ML estimates for known or invented materials (not simulated directly).

crystal; space group; case; theory; remark; result
BaNdSb₂; P4/nmm, no. 129; Ba/Sb site exchange, charge: 0; ML-DFT-r2SCAN; -; total energy change on exchanging the positions of two nearby atoms 3.14 eV
In0.375Al0.625P0.9375Sb0.0625/Si0.125Ge0.875 on Si0.4375Ge0.5625(001); -; -; ML-HSE06 + SOC; this method failed a lab check; conduction band discontinuity ΔEc (positive if higher in Si₀.₁₂₅Ge₀.₈₇₅) 0.11 eV
Im-3m Na(110) on F-43m GaN(110); -; -; ML-r2SCAN+rVV10 with HSE06 band edges; this method failed a lab check; Ec − EF at the interface 0.70 eV
HfNH; Pnma, no. 62; -; ML-DFT-r2SCAN; -; static dielectric constant κ 24.6
MgSrSe₂S₂F₂; P31m, no. 157; calculated at 300 K; ML-r2SCAN+U; -; phonon thermal conductivity of the isotopically pure crystal 2.29 W m-1 K-1
Ta2PdPt; Cmmm; -; ML-DFT-r2SCAN; -; elastic shear modulus 107 GPa
AlAs₀.₈₁₂₅Sb₀.₁₈₇₅/GaAs₀.₃₁₂₅P₀.₆₈₇₅ heterostructure, pseudomorphic on GaAs(001); -; -; ML-HSE06 + SOC; this method failed a lab check; valence band discontinuity ΔEv (positive if higher in AlAs₀.₈₁₂₅Sb₀.₁₈₇₅) 0.00 eV
Zr₅PbLa₂N₁₀; Cm, no. 8; (001) facet; ML-DFT-r2SCAN; -; specific surface energy 1.21 J/m²
Ta₈Sb₂IrSe₅; P1, no. 1; -; ML-DFT-r2SCAN; -; E_form -0.52 eV/atom
Cu₂BiLaO₂Se₂; P4mm, no. 99; hydrogen at an interstitial site; ML-r2SCAN with HSE06 band edges; further charges may be stable; charge-state transition level (+/0) referenced to the VBM 1.01 eV
amorphous Ta49Si35Zr16 oxide; -; -; ML-r2SCAN+rVV10; a learned potential made the glass; density 5.40 g/cm³
WAlLa₂N₅; C2/m, no. 12; -; ML-DFT-r2SCAN; without LO-TO splitting; maximum zone-center phonon frequency (no LO-TO splitting) 958 cm-1